Estimated by a model fitted to DFT

At the ML-r2SCAN+rVV10 level, cubic HoNiSb(110) covered by orthorhombic BaAu<sub>2</sub>P<sub>4</sub>(001) shows an interfacial work of separation of 1.93 J m-2.
At the ML-r2SCAN+rVV10 level, cubic SrS(100) covered by hexagonal PtSn(10-11) (remark: this method failed a lab check: work of separation) shows an interfacial work of separation of 1.12 J m-2.
According to ML-r2SCAN+rVV10, rhombohedral AgInO<sub>2</sub>(01-12) covered by cubic NaI(100) has an interfacial work of separation of 0.48 J m-2.
At the ML-r2SCAN+rVV10 level, hexagonal WSe<sub>2</sub>(0001) covered by hexagonal LaCu<sub>2</sub>(10-11) (remark: this method failed a lab check: work of separation) shows an interfacial work of separation of 0.89 J m-2.
At the ML-r2SCAN+rVV10 level, cubic LaPt<sub>2</sub>(100) covered by cubic MgPd(110) shows an interfacial work of separation of 2.41 J m-2.
At the ML-r2SCAN+rVV10 level, monoclinic MoO<sub>2</sub>(10-1) covered by trigonal Sb<sub>2</sub>Te(0001) shows an interfacial work of separation of 0.34 J m-2.
At the ML-r2SCAN+rVV10 level, cubic Rh(110) covered by cubic Al(111) shows an interfacial work of separation of 5.37 J m-2.
At the ML-r2SCAN+rVV10 level, orthorhombic ScGe(010) covered by orthorhombic PtSi(101) shows an interfacial work of separation of 2.95 J m-2.
According to ML-r2SCAN+rVV10, cubic Nb<sub>3</sub>Pt(111) covered by hexagonal Ru<sub>7</sub>B<sub>3</sub>(0001) has an interfacial work of separation of 6.08 J m-2.
According to ML-r2SCAN+rVV10, hexagonal TaB<sub>2</sub>(10-11) covered by cubic PdAs<sub>2</sub>(110) has an interfacial work of separation of 1.92 J m-2.
According to ML-r2SCAN+rVV10, tetragonal YSi<sub>2</sub>(001) covered by trigonal Ta<sub>2</sub>N(10-10) has an interfacial work of separation of 2.97 J m-2.
According to ML-r2SCAN+rVV10, Fm-3m Al(110) on I4/m CsAgO(110) (remark: this method failed a lab check: work of separation) has an interfacial work of separation of 0.78 J m-2.
According to ML-r2SCAN+rVV10, R-3 NiTiO3(0001) on R-3m KLaTe2(10-11) has an interfacial work of separation of 0.84 J m-2.
According to ML-r2SCAN+rVV10, orthorhombic YF<sub>3</sub>(101) covered by rhombohedral YOF(01-12) has an interfacial work of separation of 1.2 J m-2.
According to ML-r2SCAN+rVV10, P-3m1 Sb2Te(0001) on Pm-3m TiTc(111) has an interfacial work of separation of 3.48 J m-2.
According to ML-r2SCAN+rVV10, trigonal AlPO<sub>4</sub>(0001) covered by rhombohedral RbDyS<sub>2</sub>(0001) has an interfacial work of separation of 0.58 J m-2.
At the ML-r2SCAN+rVV10 level, tetragonal XeF<sub>2</sub>(101) covered by cubic VTc(110) (remark: this method failed a lab check: work of separation) shows an interfacial work of separation of 3.42 J m-2.
At the ML-r2SCAN+rVV10 level, cubic BeTe(100) covered by cubic MgAl<sub>2</sub>O<sub>4</sub>(100) shows an interfacial work of separation of 2.67 J m-2.
According to ML-r2SCAN+rVV10, hexagonal Ru<sub>7</sub>B<sub>3</sub>(11-20) covered by hexagonal Zn(0001) has an interfacial work of separation of 3.6 J m-2.
At the ML-r2SCAN+rVV10 level, cubic LaMg<sub>3</sub>(110) covered by trigonal TiSe<sub>2</sub>(0001) shows an interfacial work of separation of 1.57 J m-2.
According to ML-r2SCAN+rVV10, cubic TbHg(100) covered by hexagonal ZrB<sub>2</sub>(11-20) has an interfacial work of separation of 3.31 J m-2.
According to ML-r2SCAN+rVV10, Pm-3m ScPt(110) on P42/mnm ZnF2(101) (remark: this method failed a lab check: work of separation) has an interfacial work of separation of 1.84 J m-2.
According to ML-r2SCAN+rVV10, orthorhombic Ge<sub>2</sub>ON<sub>2</sub>(110) covered by tetragonal SnO(001) has an interfacial work of separation of 0.98 J m-2.
According to ML-r2SCAN+rVV10, cubic FeSi(110) covered by cubic YbHg(100) (remark: this method failed a lab check: work of separation) has an interfacial work of separation of 2.8 J m-2.